Formula & Method & Remark & Estimated Tauc gap [eV] \\
\hline
amorphous Si56Ba23Mg21 oxynitride with 58% N & ML-r2SCAN with HSE06's shift & a learned potential made the glass; this method failed a lab check & 4.06 \\
amorphous Al$_{0.63}$Hf$_{0.22}$La$_{0.15}$O$_{1.49}$N$_{0.08}$ & ML-r2SCAN with HSE06's shift & a learned potential made the glass; this method failed a lab check & 5.35 \\
amorphous Ta46Mg43Fe11 oxide & ML-r2SCAN with HSE06's shift & a learned potential made the glass; this method failed a lab check & 4.66 \\
amorphous Si43Ca31B14La12 oxynitride with 42% N & ML-r2SCAN with HSE06's shift & a learned potential made the glass; this method failed a lab check & 4.59 \\
amorphous Si79Fe21 oxynitride with 41% N & ML-r2SCAN with HSE06's shift & a learned potential made the glass; this method failed a lab check & 4.03 \\
amorphous In$_{2}$O$_{3}$-WO$_{3}$-ZnO-SnO$_{2}$ (26.9 mol% WO$_{3}$, 19.4 mol% ZnO and 4.5 mol% SnO$_{2}$, balance In$_{2}$O$_{3}$) & ML-r2SCAN with HSE06's shift & a learned potential made the glass; this method failed a lab check & 3.14 \\
amorphous Se$_{38}$Te$_{27}$Si$_{20}$Ge$_{15}$ & ML-r2SCAN with HSE06's shift & a learned potential made the glass; this method failed a lab check & 1.21 \\
amorphous TiO$_{2}$-ZrO$_{2}$-WO$_{3}$ (40 mol% ZrO$_{2}$ and 14 mol% WO$_{3}$, balance TiO$_{2}$) & ML-r2SCAN with HSE06's shift & a learned potential made the glass; this method failed a lab check & 4.08 \\
amorphous Ge$_{45}$Te$_{28}$S$_{27}$ & ML-r2SCAN with HSE06's shift & a learned potential made the glass; this method failed a lab check & 0.64 \\
amorphous Hf81Sn19 oxynitride with 34% N & ML-r2SCAN with HSE06's shift & a learned potential made the glass; this method failed a lab check & 3.22 \\
amorphous Si13Te75Se12 & ML-r2SCAN with HSE06's shift & a learned potential made the glass; this method failed a lab check & 0.71 \\
amorphous Si49Te18S33 & ML-r2SCAN with HSE06's shift & a learned potential made the glass; this method failed a lab check & 1.72 \\